Surrogate-model predictions

ML-HSE06 predicts that the C_O-W_Hf pair in monoclinic HfO2 (remark: shallow levels aren't counted) has a +6/+4 charge-state transition energy above the VBM of 2.02 eV.
ML-estimated HSE06 gives the nearest-neighbour configuration of a single H interstitial and the Br_O substitutional defect in α-Al2O3 in R-3c a binding energy of the complex formed via Br_O(+1) + H_i(+1) → Br_O–H_i(+2) of 0.1 eV.
surrogate HSE06 predicts that O substituting C and migrating via a C vacancy, q = -1 in SiC in P63mc (4H) has a rate-limiting migration barrier of 3.49 eV.
ML-estimated HSE06 predicts that Ta on the Zr sublattice directly beside the Zr vacancy in HfZrO4 in Pc (an ordered alloy) has a binding energy with the Fermi level at the host's own trapped hole's level of 0.28 eV.
ML-estimated HSE06 predicts that interstitial Nb diffusion in SnO2 in P42/mnm (rutile, charge +4) has a diffusion barrier of 1.23 eV.
ML-estimated HSE06 gives the Al_Ge substitutional defect in the first coordination shell of the Cr_i defect in germanium (remark: shallow levels aren't counted) a thermodynamic +1/0 level above the valence band of 0.41 eV.
ML-predicted HSE06 predicts that interstitial Ga next to interstitial H in wurtzite GaN (remark: shallow levels aren't counted) has a transition level for +4/+2 relative to the VBM of 0.91 eV.
ML-estimated HSE06 gives N interstitial in charge state -1 in Y2O3 (bixbyite) a migration enthalpy of 1.6 eV.